Machine-learning estimates, not calculations

Fm-3m Pt(100) on P6222 TaGe2(10-10) by ML-predicted r2SCAN+rVV10 => ideal work of separation 4.4 J/m^2
Cmcm YGe3(021) on Cmc21 ZrGeTe4(010) by ML-predicted r2SCAN+rVV10 (remark: this method failed a lab check: work of separation) => ideal work of separation 0.6 J/m^2
CsCl-type HoRh(111) on top of Mn5Si3-type Y5Si3(0001) by ML-predicted r2SCAN+rVV10 => ideal work of separation 3.3 J/m^2
tetragonal ZrAl3(001) on top of Cu3Au-type VIr3(111) by ML-predicted r2SCAN+rVV10 => ideal work of separation 4.7 J/m^2
cubic Nb3Sn(110) on top of face-centered cubic Pd(110) by ML-predicted r2SCAN+rVV10 => ideal work of separation 5.3 J/m^2
cubic Mo3Ge(110) on top of cubic ZrO2(110) by ML-predicted r2SCAN+rVV10 (remark: this method failed a lab check: work of separation) => ideal work of separation 2.3 J/m^2
rhombohedral SrSn2As2(0001) on top of K2NiF4-type Ba2ZrS4(001) by ML-predicted r2SCAN+rVV10 (remark: this method failed a lab check: work of separation) => ideal work of separation 0.4 J/m^2
orthorhombic YGe3(010) on top of L12 VRh3(110) by ML-predicted r2SCAN+rVV10 => ideal work of separation 4.3 J/m^2